These calculated values have been blurred a little, so none is exact

Crystal & Space group & Case & Method & Remark & Transition level above valence band (0/-1) [eV] \\
\hline
monoclinic HfO2 & P21/c & Mg occupying one Hf site immediately neighbouring Mg occupying one Hf site & approximate HSE06 & the host may rearrange around Mg_Hf–Mg_Hf(0); the host may rearrange around Mg_Hf–Mg_Hf(-1) & 1.38 \\